Neural-network predictions for materials that may not exist:

1. NpRhCsS$_3$ in P2$_1$/m, no. 11: ML-r2SCAN+rVV10 shear modulus 19.8 GPa
2. crystalline Ti$_3$Pd deposited on a-HfO$_2$, interfacial oxygen 4.5 nm⁻²: ML-DFT (r2SCAN) (remark: a learned potential made the glass) unrelaxed work of separation 4.00 J/m²
3. praseodymium oxyselenide in I4/mmm, no. 139, (1 1 2) surface plane, from the bulk band edges: ML-hybrid DFT (HSE06) (remark: 4f levels left out) ionization potential 4.76 eV
4. AlN(000$\bar{1}$) with a ZrPd$_3$ overlayer: ML-r2SCAN with HSE06 band edges (remark: this method failed a lab check) electron barrier 2.37 eV